These calculated values have been blurred a little, so none is exact.

This section concerns a silicon atom occupying a hafnium lattice site adjacent to a niobium atom occupying a hafnium lattice site in monoclinic hafnia, whose transition level ε(1-/2-) measured from the VBM in approximate r²SCAN is 4.20 eV.
For antisite phosphorus on the indium sublattice adjacent to antisite phosphorus on the indium sublattice in zinc-blende indium phosphide (F-43m, no. 216), the approximate HSE06 complex binding energy for neutral defects (isolated defects minus complex) is 1.27 eV.
Entry for R-3m KLaTe2(10-11) grown on R3c LiTaO3(11-20): approximate r2SCAN+rVV10 with HSE06 band edges valence band offset ΔEv (positive if lower in LiTaO3) = 3.0 eV.
According to approximate HSE06 with spin–orbit coupling, the conduction band offset ΔEc (positive if lower in InP0.625Sb0.375) for the InPSb (Sb fraction 0.375)–InGaAs (In fraction 0.75) heterointerface on InAs(001) equals about -0.37 eV.
In approximate r²SCAN, the interface segregation energy with respect to a bulk-like site in Si0.25Ge0.75 associated with Li in an interfacial interstitial site of the Ge-on-Si0.25Ge0.75(001) heterostructure (1.59×10¹⁴ atoms/cm²) (remark: the alloy is an ordered stand-in) is about 0.02 eV.
Modelling C on O's site next to Nb on Hf's site in monoclinic HfO2 (P21/c) with approximate r²SCAN, one finds that the minimum computed energy of the pair at 4.49 Å relative to the pair at its shortest separation (total charge -1) is about 1.23 eV.
The short answer is that the approximate r2SCAN with HSE06 band edges p-type Schottky barrier height for Ti3SiC2 on ZnSe(001) (remark: this method failed a lab check: a barrier's change between two contacts on one III–V crystal; this method failed a lab check: a barrier's change between two nitrides or other such compounds on Si or Ge) is 1.06 eV.
Using approximate r²SCAN, we find that the transition level ε(2+/1+) measured from the VBM for a magnesium atom occupying a silicon lattice site adjacent to a carbon atom occupying an oxygen lattice site in α-quartz silica (remark: C_O–Mg_Si(+2) has rearranged away from the named sites; C_O–Mg_Si(+2) may not be converged; C_O–Mg_Si(+1) may not be converged) is 2.50 eV.
Going by approximate r²SCAN, the interface segregation energy with respect to a bulk-like site in GaAs for Be replacing Al or Ga at the interface of Al0.25Ga0.75As grown on GaAs(001) (0.78×10¹⁴ atoms/cm²) should be about -0.01 eV.
Based on approximate HSE06, the ΔEm for 3D migration for Cl migration by the interstitial mechanism in Y3Al5O12 (Ia-3d, garnet, charge +1) is estimated at 1.72 eV.
